Neural-network predictions for known or invented materials

Task: estimate the ML-r2SCAN result for ThGa2 intermetallic (P63/mmc) (remark: without LO-TO splitting).
Answer: highest zone-center phonon frequency 213 cm-1

Task: estimate the ML-r2SCAN+rVV10 result for Y0.6Nb0.25La0.15Ox glass (remark: a learned potential made the glass).
Answer: density 5.35 g/cm³

Task: estimate the ML-r2SCAN with HSE06's shift result for Hf0.61La0.24B0.15Ox glass (remark: a learned potential made the glass; this method failed a lab check).
Answer: predicted Tauc gap 5.61 eV

Task: estimate the ML-r2SCAN+rVV10 result for EuCdAsF (P4/nmm).
Answer: mean lattice thermal conductivity with one isotope of each element at 300 K by the Boltzmann equation in r2SCAN 2.83 W/(m K)

Q: What does ML-r2SCAN+rVV10 with HSE06 band edges give for P63/mmc Ru(10-11) on P63/mmc WS2(0001) (remark: this method failed a lab check)?
A: The electron barrier is 0.71 eV.

Task: estimate the ML-r2SCAN+rVV10 result for hafnium monosilicide (111) (FeB type) with a gold (001) overlayer (remark: this method failed a lab check).
Answer: work of separation 2.86 J/m²

Task: estimate the ML-r2SCAN+rVV10 with HSE06 band edges result for monoclinic Hf2Te (001) on top of cubic cadmium sulfide (100) (remark: this method failed a lab check).
Answer: electron barrier 0.18 eV

Q: What does ML-HSE06 give for AlC2P (P-4m2)?
A: The predicted band gap is 1.89 eV.

Task: estimate the ML-r2SCAN+rVV10 result for a (212) slab of ScZr2Mg intermetallic (P42/mmc).
Answer: work function 3.57 eV

Q: What does ML-r2SCAN give for the lithium zinc arsenide LiZn4As3 (R-3m)?
A: The static dielectric constant is 39.1.

Q: What does ML-r2SCAN with HSE06 band edges give for lanthanum monogermanide/SiGe (110) (remark: this method failed a lab check)?
A: The electron barrier is 0.70 eV.

Task: estimate the ML-r2SCAN, with HSE06's ε∞ result for Tl2Te3 (dithallium tritelluride) (C2/m).
Answer: static dielectric constant 51.7

Task: estimate the ML-r2SCAN result for Th6Se5S(10-1) (C2/m).
Answer: work function 2.52 eV

Task: estimate the ML-r2SCAN+rVV10 with HSE06 band edges result for Cu(001) on Li2O(111) (antifluorite structure).
Answer: electron barrier 4.61 eV

Task: estimate the ML-r2SCAN result for the calcium ruthenium rhodium oxide Ca3RuRh3O10 (C222).
Answer: bulk modulus 154 GPa

Q: What does ML-LDA give for Na4V3AsO12 (P-4)?
A: The bulk modulus is 49.8 GPa.

Task: estimate the ML-r2SCAN result for GaNi4P (C2/m).
Answer: phonon-limited resistivity at 300 K 15.9 μΩ cm

Q: What does ML-r2SCAN give for paired B-on-V and V-on-B antisites in titanium vanadium boride TiVB4 (I-4) (charge: 0)?
A: The energy to exchange two nearby atoms is 6.66 eV.

Task: estimate the ML-r2SCAN+rVV10 with HSE06 band edges result for I4/mcm Ta5Ge3(110) on Imma MgB7(011) (remark: this method failed a lab check).
Answer: electron barrier 0.97 eV

Q: What does ML-r2SCAN give for Pd and Ta on each other's sites in Ta2Pd2P3 (C2/m) (charge: 0)?
A: The energy to exchange two nearby atoms is 1.99 eV.

Q: What does ML-r2SCAN+rVV10 with HSE06 band edges give for delafossite PtCoO2 (0001) on top of ferroelectric orthorhombic hafnium oxide (100) (remark: this method failed a lab check)?
A: The electron barrier is 2.61 eV.

Q: What does ML-r2SCAN give for amorphous Si58Mg42 oxynitride with 50% N (remark: a learned potential made the glass)?
A: The static dielectric constant is 8.9.

Q: What does ML-r2SCAN+rVV10 give for a neutral As vacancy in Nd7Bi4As9S10 (R-3m) (As-rich)?
A: The formation energy is 0.61 eV.

Q: What does ML-HSE06 give for Ca2BN2Cl (R-3m)?
A: The electronic permittivity is 3.24.